# Values estimated by a neural network

ML-HSE06 + spin-orbit coupling run on In0.25Ga0.75As0.4375P0.5625/MgS on GaAs(001) (remark: this method failed a lab check) finished: valence band lineup (first layer measured from the second layer) = 2.31 eV
ML-r2SCAN+rVV10 run on monoclinic Pd7Se2(001) covered by tetragonal Mo5Ge3(101) (remark: this method failed a lab check) finished: work of interfacial separation = 3.49 J m-2
ML-DFT (r2SCAN) run on Zn3Ga/HfO2 stack (remark: a learned potential made the glass; this method failed a lab check) finished: effective work function = 3.82 eV
ML-DFT-PBEsol run on LaPdPt (Cmcm), (131) surface finished: E_vac − E_F = 3.40 eV